Machine-learning estimates, not calculations

When cubic NiMnSb(100) on an orthorhombic Ag₃PS₄(100) substrate is calculated with ML-r2SCAN+rVV10 (remark: this method failed a lab check: work of separation), the work of separation is 1.75 J/m².
When bcc Nb(100) on a fcc Au(111) substrate is calculated with ML-r2SCAN+rVV10, the work of separation is 3.84 J/m².
We ran ML-r2SCAN+rVV10 on hexagonal WN(101̄0) on a grossite CaAl₄O₇(100) substrate (remark: this method failed a lab check: work of separation) and found that its work of separation is 0.92 J/m².
When face-centered cubic Ag(111) on an orthorhombic HfTe₅(010) substrate is calculated with ML-r2SCAN+rVV10, the work of separation is 0.7 J/m².
When Cu3Au-type PaIr₃(100) on a cubic LiCl(100) substrate is calculated with ML-r2SCAN+rVV10 (remark: this method failed a lab check: work of separation), the work of separation is 0.65 J/m².
When P4/mbm Mo3B2(110) on P-4m2 CdZnTe2(100) [zincblende (110)] is calculated with ML-r2SCAN+rVV10 (remark: this method failed a lab check: work of separation), the work of separation is 2.15 J/m².
When δ-Ni₂Si(001) on a tetragonal TiGa₃(112) substrate is calculated with ML-r2SCAN+rVV10, the work of separation is 3.19 J/m².
We ran ML-r2SCAN+rVV10 on cubic Si(111) on a rhombohedral CrCl₃(0001) substrate and found that its work of separation is 0.29 J/m².